Estimates, from a fitted model

Columns: ML-estimated band gap energy [eV]; ML-estimated linear thermal expansion coefficient [10⁻⁶/K]; ML-estimated static dielectric constant; ML-estimated formation energy [eV/atom]; ML-estimated shear modulus G [GPa]
Cd<sub>0.63</sub>Zn<sub>0.37</sub>O | 2.8 9.8 14.0 -1.5 39.1
K<sub>4</sub>TcNO<sub>4</sub> | 2.7 29.9 7.7 -1.5 14.4
Sn<sub>0.8</sub>Co<sub>0.2</sub>O<sub>2</sub> | 3.0 6.0 13.3 -1.8 89
CdB<sub>0.8</sub>Bi<sub>0.2</sub>ClO<sub>2</sub> | 3.6 13.2 11.3 -1.8 23.5
Cu<sub>0.94</sub>Sb<sub>0.06</sub>AsPbS<sub>3</sub> (#31) | 1.6 13.6 20.4 -0.33 16.2
LaAs<sub>0.05</sub>N<sub>0.95</sub> | 1.2 9.8 93 -1.6 59
CsAg6SbP2S9 | 2.3 16.5 10.6 -0.41 11.6
In<sub>3</sub>AgS<sub>5</sub> | 1.8 10.5 14.3 -0.65 20.9
AgPPbS4 | 2.3 15.4 25.1 -0.40 14.3
SnSc<sub>2</sub>Li<sub>2</sub>Te<sub>6</sub> | 0.53 16.6 18.7 -1.0 16.3
V<sub>2</sub>Br<sub>12</sub>O<sub>2</sub>F<sub>21</sub> | 2.3 32.2 5.4 -1.3 6.1
Mn<sub>0.59</sub>Cd<sub>0.41</sub>S | 2.6 7.7 11.9 -0.9 21.0
Hg<sub>7.5</sub>As<sub>4</sub>Cl<sub>5.7</sub>F<sub>0.3</sub> | 1.8 25.8 20.1 -0.49 11.8
Pd<sub>6</sub>Mo<sub>2</sub>Hg<sub>2</sub>Eu<sub>3</sub>O<sub>23</sub> | 1.2 6.9 17.9 -1.5 51
Nd<sub>0.2</sub>Bi<sub>1.8</sub>Se<sub>0.98</sub>S<sub>0.74</sub>Te<sub>1.22</sub> | 0.33 14.9 76 -0.43 19.7
Dy2CdO4 | 3.9 7.7 13.7 -3.1 51
PbTeMoSe<sub>4.5</sub>S<sub>1.5</sub> | 1.1 16.2 23.0 -0.29 12.6
LiLuSi<sub>2</sub>Se<sub>6</sub> | 2.3 13.1 10.7 -1.1 16.9
Zn<sub>2</sub>GeSe<sub>5</sub> | 1.9 10.2 10.4 -0.60 22.7
TaCsSeO<sub>6</sub> | 3.9 12.2 16.9 -2.0 31.6
BaS<sub>0.8</sub>W<sub>0.2</sub>O<sub>4</sub> | 4.9 15.4 10.0 -2.5 21.6
SnCr<sub>3</sub>Ce<sub>3</sub>S<sub>10</sub> | 1.0 11.7 19.9 -1.5 38.8
Tb<sub>6</sub>Ge<sub>4</sub>RuS<sub>16</sub>Br<sub>5</sub> | 1.8 11.5 11.1 -1.5 18.9
RbP<sub>3</sub>Se<sub>2</sub>O<sub>12</sub> | 4.8 24.7 8.9 -1.9 22.0